## monoclinic C₄H₄ClNOS(12-1) surface [P2₁/c]
ML-r2SCAN+rVV10 results
ionization energy: 5.91 eV

## monoclinic U₂CeGeSb₂ [P2₁]
ML-HSE06 results
predicted band gap: 0.00 eV

## orthorhombic AlCuCs₄Te₄(010) surface [I222]
ML-r²SCAN results
ionization energy: 2.74 eV

## cubic Sr₄O₃(211) surface [Pm-3m]
ML-r2SCAN+rVV10 results
work function: 2.72 eV

## C54-type TiSi₂(111)/Ni(001) interface
ML-r2SCAN+rVV10 results
remark: this method failed a lab check
work of separation: 4.25 J/m²

## monoclinic TaSn₂MnO₈ [C2]
ML-r2SCAN+U results
hole mass: 3.4 m_e

## amorphous Hf79Zn12Si9 oxide
ML-r²SCAN results
remark: a learned potential made the glass
static dielectric constant: 17.1

## crystalline MoNi on amorphous HfSiO4 with 2 O/nm² between them
ML-r²SCAN results
remark: a learned potential made the glass
unrelaxed work of separation: 1.67 J/m²

## monoclinic Cr₃C₂O₁₀S₂ [C2/m]
ML-r2SCAN+U results
hole mass: 12.9 m_e

## rhombohedral B₂O₃ [R-3]
ML-r2SCAN+rVV10 results
bulk modulus: 26.1 GPa

## PbI₂(0001) [4H polytype] deposited on orthorhombic BiVO₄(010)
ML-r2SCAN+rVV10 with HSE06 band edges results
valence offset (film less substrate): 1.48 eV

## InVO₄(010) deposited on BeF₂(10-11)
ML-r2SCAN+rVV10 with HSE06 band edges results
valence offset (film less substrate): 2.45 eV